Neural-network predictions for materials that may not exist:

Mg on In's site in CuInSiS4 (I-4) was studied in ML-r2SCAN with HSE06 band edges (remark: further charges may be stable), where its transition level ε(-/0) measured from the VBM equals 0.51 eV.

Within ML-HSE06, a Co atom occupying a Sn lattice site in Sn2GeSe4 (No. 62) (remark: further charges may be stable) is found to have a transition level ε(-/0) measured from the VBM of 0.71 eV.

Within ML-r2SCAN with HSE06 band edges, a Ga monovacancy in MgGa4As4Se (No. 1) (remark: further charges may be stable) is found to have a transition level ε(-/0) measured from the VBM of 0.42 eV.

A Li monovacancy in Li2ZnGeSe4 (No. 121) was studied in ML-HSE06 (remark: further charges may be stable), where its transition level ε(-/0) measured from the VBM equals 0.44 eV.

Within ML-r2SCAN+rVV10 with HSE06 band edges, an As monovacancy in Cd2Ga8TeAs8Se (No. 160) (remark: further charges may be stable) is found to have a transition level ε(-/0) measured from the VBM of 0.64 eV.

A Zr atom occupying a Ho lattice site in HoCuS2 (No. 62) was studied in ML-HSE06 (remark: further charges may be stable; 4f levels left out), where its transition level ε(-/0) measured from the VBM equals 2.52 eV.

Within ML-r2SCAN+rVV10 with HSE06 band edges, Al on Ge's site in CdGeAs2 (I-42d) (remark: further charges may be stable) is found to have a transition level ε(-/0) measured from the VBM of 0.01 eV.

Within ML-DD-RSH-CAM, Cu vacancy in BiCuPtS3 (P212121) (remark: further charges may be stable) is found to have a transition level ε(-/0) measured from the VBM of 0.00 eV.

Mn on Hf's site in HfZrO4 (P4/nbm) was studied in ML-HSE06 (remark: further charges may be stable), where its transition level ε(-/0) measured from the VBM equals 1.65 eV.

Within ML-HSE06, a P monovacancy in Sr3AsP (No. 62) (remark: further charges may be stable) is found to have a transition level ε(-/0) measured from the VBM of 1.97 eV.

Interstitial N in SrLuSi4N7 (P63mc) was studied in ML-r2SCAN with HSE06 band edges (remark: further charges may be stable), where its transition level ε(-/0) measured from the VBM equals 2.26 eV.

Within ML-HSE06, a B atom occupying an O lattice site in Ba3SrO4 (No. 65) (remark: further charges may be stable) is found to have a transition level ε(-/0) measured from the VBM of 2.89 eV.

Within ML-r2SCAN with HSE06 band edges, N on O's site in Ca2TiO4 (Pnma) (remark: further charges may be stable) is found to have a transition level ε(-/0) measured from the VBM of 2.63 eV.

Within ML-r2SCAN with HSE06 band edges, a P monovacancy in LaSiP3 (No. 14) (remark: further charges may be stable) is found to have a transition level ε(-/0) measured from the VBM of 1.22 eV.

Within ML-DD-RSH-CAM, a Sb atom occupying a Sn lattice site in SrSnAs2 (No. 167) (remark: further charges may be stable) is found to have a transition level ε(-/0) measured from the VBM of 0.44 eV.

Within ML-r2SCAN with HSE06 band edges, a Mg-on-Ti antisite in double perovskite Sm2MgTiO6 (remark: further charges may be stable; 4f levels left out) is found to have a transition level ε(-/0) measured from the VBM of 0.86 eV.

An In atom occupying a Sn lattice site in SnO2 (No. 136) was studied in ML-r²SCAN (remark: further charges may be stable), where its transition level ε(-/0) measured from the VBM equals 0.65 eV.

Within ML-DD-RSH-CAM, an O monovacancy in Ge4MoWO8 (No. 14) (remark: further charges may be stable) is found to have a transition level ε(-/0) measured from the VBM of 1.99 eV.

Within ML-r2SCAN with HSE06 band edges, N on O's site in Zn4CaO5 (I4/m) (remark: further charges may be stable) is found to have a transition level ε(-/0) measured from the VBM of 1.33 eV.

Within ML-DD-RSH-CAM, Nb on Hf's site in Hf3ZrS8 (R-3m) (remark: further charges may be stable) is found to have a transition level ε(-/0) measured from the VBM of 1.55 eV.

Within ML-HSE06, an As atom occupying an O lattice site in Li2W2O7 (No. 2) (remark: further charges may be stable) is found to have a transition level ε(-/0) measured from the VBM of 3.60 eV.

Hg on Te's site in Ba6Cd9Hg5Te12Se8 (C2/c) was studied in ML-r2SCAN with HSE06 band edges (remark: further charges may be stable), where its transition level ε(-/0) measured from the VBM equals 1.24 eV.

N on O's site in AlTaO4 (Pbcn) was studied in ML-r2SCAN with HSE06 band edges (remark: further charges may be stable), where its transition level ε(-/0) measured from the VBM equals 2.14 eV.

Bi vacancy in Ba7Zr(BiO3)6 (R-3) was studied in ML-HSE06 (remark: further charges may be stable), where its transition level ε(-/0) measured from the VBM equals 1.02 eV.